ML estimates for materials that may not exist:

ML-hybrid DFT (HSE06) run on Mg8Zn4TeSe2S9 (P4/mmm) finished: estimated band-gap energy = 1.3 eV
ML-r2SCAN+rVV10 run on 2L-HfZrSe4 (remark: this method failed a lab check) finished: W_sep = 0.29 J/m2
ML-r2SCAN, quasi-harmonic to first order run on SbNaO2 (P63/mmc) finished: αV/3 at 300 K (r2SCAN) = 21 10⁻⁶/K
ML-DFT (r2SCAN) run on Mg4TaMn4Nb2Al (P4/mbm) finished: unscreened plasma frequency = 2.4 eV
ML-DFT (r2SCAN) run on Nb (Im-3m), dilute As solute finished: solution energy E_sol (elemental solute reference) = -1.2 eV
ML-r2SCAN+rVV10 with HSE06 band edges run on Ga2O3(0001) (R-3c) grown on Ba3V2O8(0001) (R-3m) finished: valence band lineup (film measured from the substrate) = 0.0 eV
ML-DFT (r2SCAN) run on CaMoO4 (112) surface (I41/a), from the bulk band edges finished: ionization potential = 7.9 eV
ML-HSE06 on a learned potential's paths run on YInO3 (Pnma), O_i migration, ion charge: 2, path: the easiest finished: migration barrier Em = 0.8 eV
ML-DFT (r2SCAN) run on BaTl6Se9S2 (P63/m) (remark: without LO-TO splitting) finished: highest phonon wavenumber at q = 0 (without LO–TO splitting) = 357 cm-1
ML-r2SCAN+rVV10 with HSE06 band edges run on CuGaPoSe (Cc), copper vacancy (V_Cu), growth conditions most conducive to defect formation (remark: further charges may be stable) finished: defect formation energy with EF halfway between the VBM and CBM = 0.0 eV
an ML model of a dielectric-dependent hybrid + spin-orbit coupling run on PbSnO3/PbZrO3 on LaInO3(001) (remark: this method failed a lab check) finished: valence band lineup (first layer measured from the second layer) = -0.3 eV
ML-r2SCAN+rVV10 run on NaCe2Ga2Ge2N2 (P-3m1), (0001) surface finished: surface energy per unit area = 0.6 J/m2
ML-DFT (r2SCAN) run on film of BeCu on Ge(111) finished: interfacial energy = 1.1 J/m2
ML-DFT (r2SCAN) run on film of Gd3Si5 on GaN(000-1) finished: interfacial energy = 0.4 J/m2
ML-DFT (r2SCAN) run on a-Ni-W (45 at.% W, balance Ni) (remark: a learned potential made the glass) finished: ρ = 14.8 g/cm³
ML-GW (G₀W₀@r2SCAN) run on stannite Cu2ZnSnS4 finished: estimated band-gap energy = 0.6 eV